Surrogate-model predictions

{"formula": "P6/mmm ZrB2(0001) on Pm-3m Sr3SnO(100)", "xc": "ML-estimated r2SCAN+rVV10", "work of separation [J/m²]": 2.27}
{"formula": "Cmcm TiSi2(010) on Pnma SrHfO3(010)", "xc": "ML-estimated r2SCAN+rVV10", "remark": "this method failed a lab check: work of separation", "work of separation [J/m²]": 1.65}
{"formula": "P4/mbm Hf3Si2(110) on F-43m BeSe(110)", "xc": "ML-estimated r2SCAN+rVV10", "remark": "this method failed a lab check: work of separation", "work of separation [J/m²]": 2.07}
{"formula": "A15 Cr3Si(100) with a rhombohedral NiS(11-20) overlayer", "xc": "ML-estimated r2SCAN+rVV10", "work of separation [J/m²]": 3.04}
{"formula": "hcp Er(0001) with a tetragonal Mo2B(101) overlayer", "xc": "ML-estimated r2SCAN+rVV10", "work of separation [J/m²]": 3.78}
{"formula": "P4/mmm Ca3BN3(110) on Cmc21 Si2N2O(100)", "xc": "ML-estimated r2SCAN+rVV10", "work of separation [J/m²]": 1.77}
{"formula": "hcp Os(10-11) with an orthorhombic SrSn(111) overlayer", "xc": "ML-estimated r2SCAN+rVV10", "work of separation [J/m²]": 3.02}
{"formula": "trigonal MgAl2C2(0001) with a fluorite-type PrH2(111) overlayer", "xc": "ML-estimated r2SCAN+rVV10", "remark": "this method failed a lab check: work of separation", "work of separation [J/m²]": 1.12}
{"formula": "orthorhombic SrZnO2(001) with a rhombohedral RbDyO2(0001) overlayer", "xc": "ML-estimated r2SCAN+rVV10", "work of separation [J/m²]": 0.46}
{"formula": "CuAu(101)–ReB2(11−20) (rhenium diboride structure) interface", "xc": "ML-estimated r2SCAN+rVV10", "remark": "this method has passed no lab check, and failed one on pairs that react", "work of separation [J/m²]": 3.34}
{"formula": "Pm-3m ZrIr3(100) on F-43m AlP(100)", "xc": "ML-estimated r2SCAN+rVV10", "remark": "this method failed a lab check: work of separation", "work of separation [J/m²]": 4.45}
{"formula": "Pnma NdScO3(100) on R-3 CaSnO3(10-14)", "xc": "ML-estimated r2SCAN+rVV10", "work of separation [J/m²]": 2.26}
{"formula": "P63/mmc CuS(0001) on P63/mmc Nd(0001)", "xc": "ML-estimated r2SCAN+rVV10", "work of separation [J/m²]": 4.42}
{"formula": "P21/m ZrTe3(001) on Pnma Sr3SiO(100)", "xc": "ML-estimated r2SCAN+rVV10", "remark": "this method failed a lab check: work of separation", "work of separation [J/m²]": 1.15}
{"formula": "rhombohedral Bi(0001) with a tetragonal FePt(001) overlayer", "xc": "ML-estimated r2SCAN+rVV10", "work of separation [J/m²]": 1.96}
{"formula": "tetragonal CdSnAs2(101) with a fcc Cu(110) overlayer", "xc": "ML-estimated r2SCAN+rVV10", "remark": "this method failed a lab check: work of separation", "work of separation [J/m²]": 1.64}